Estimates, from a fitted model

Columns: ML-estimated high-frequency dielectric constant; ML-estimated volume per atom V₀ [Å³/atom]
EuLa2HgS5, 6.8, 24.8
KGaS2, 4.07, 24.9
Pr2Sb4Se7S2, 12.2, 26.5
SnNBr, 5.01, 21.5
Al0.41In0.05Mn0.081Ga0.459N, 4.79, 11.33
KAgIBr, 3.60, 33.0
Bi2Cd2MnSe2Te4, 14.8, 29.5
Bi0.3Y0.7VS4 (space group I4_1/amd), 7.7, 22.7
CsO3, 2.50, 21.4
Ba2CeV2N6, 7.9, 15.45
SrBe2P2, 8.2, 17.25
FePbF6, 2.84, 14.67
Ba2Ni(ClO)2, 3.85, 19.92
Rb4CdPd2Cl14, 3.58, 27.2
Ca2MnOsO6 (space group P2_1/c), 8.3, 11.63
Al0.89In0.11N, 4.36, 10.94
Fe0.2Cu0.8Cr2S4 (space group Fd-3m), 11.1, 17.08
Tm4V2Cu4O15, 4.31, 12.19
Nd3Fe5Se12, 10.2, 22.8
MnBi0.16Sb1.84Te4, 30.1, 30.4
AlTlSnS4, 5.5, 26.4
Mg3Sn0.58Bi2.42Se8, 11.0, 25.6
AgCdInSe3, 6.9, 27.6